Bear in mind that Al<sub>3</sub>As<sub>3</sub>Ir has an ML-estimated direct band-gap energy of 1.84 eV.

Similarly, the ML-estimated direct bandgap of CdI5P is 2.40 eV.

Students should remember that Al<sub>0.32</sub>In<sub>0.68</sub>Sb has an ML-estimated direct gap of 0.96 eV.

As discussed, the ML-estimated direct gap E_g^d of BeAs<sub>2</sub> is 1.89 electron volts.

Figure 3. Structure of Au<sub>4</sub>SiC<sub>4</sub>, whose ML-estimated direct gap is 1.2 electronvolts.

Here, N<sub>0.99</sub>Ge<sub>0.01</sub> has an ML-estimated direct gap E_g^d of 6.09 electron volts.